Ag2RaSiO4 (space group I222) / ML-r2SCAN meta-GGA / mean electron mass 0.42 m_e